Estimates for ideal, clean interfaces

CuAu-type NbIr(110)/orthorhombic AgCu2PS4(010) stack by surrogate r2SCAN+rVV10 (remark: this method failed a lab check: work of separation) → W_sep 2.5 J m-2
P42/mnm MoO2(100) on Immm Na2PtO2(011) by surrogate r2SCAN+rVV10 (remark: this method failed a lab check: work of separation) → W_sep 0.99 J m-2
Im-3m W(100) on Fm-3m LaP(100) by surrogate r2SCAN+rVV10 (remark: this method failed a lab check: work of separation) → W_sep 2.74 J m-2
Fm-3m CoSi2(111) on Cmcm CaPtO3(010) by surrogate r2SCAN+rVV10 (remark: this method failed a lab check: work of separation) → W_sep 1.88 J m-2